- InAs/In0.25Al0.25Ga0.5As interface, pseudomorphic on GaSb(001): ML-HSE06 + spin-orbit coupling (remark: this method failed a lab check) electron barrier from the first layer into the second 0.39 eV
- Ge/SiGe (Ge content 68.75%) interface, pseudomorphic on Si(110): ML-HSE06 + spin-orbit coupling (remark: this method failed a lab check) electron barrier from the first layer into the second -0.02 eV
- InAs/InGaSb (In content 31.25%) interface, pseudomorphic on GaSb(001): ML-HSE06 + spin-orbit coupling (remark: this method failed a lab check) electron barrier from the first layer into the second 0.78 eV
- ZnS0.375Te0.625/Zn0.125Mg0.875S0.3125Se0.6875 on InP(001): ML-HSE06 + spin-orbit coupling (remark: this method failed a lab check) electron barrier from the first layer into the second 0.09 eV
- CdMgTe (Cd content 62.5%)/CdSe interface, pseudomorphic on Zn0.875Cd0.125Te(001): ML-HSE06 + spin-orbit coupling (remark: this method failed a lab check) electron barrier from the first layer into the second -1.09 eV
- GaAs/Zn0.375Cd0.625S0.625Se0.375 interface, pseudomorphic on Ge(110): ML-HSE06 + spin-orbit coupling (remark: this method failed a lab check) electron barrier from the first layer into the second -0.37 eV
- GaAs0.9375Sb0.0625/In0.0625Al0.9375As on GaAs(001): ML-HSE06 + spin-orbit coupling (remark: this method failed a lab check) electron barrier from the first layer into the second 0.16 eV
- InGaAs (In content 43.75%)/InGaAs (In content 93.75%) interface, pseudomorphic on InAs(001): ML-HSE06 + spin-orbit coupling (remark: this method failed a lab check) electron barrier from the first layer into the second -0.09 eV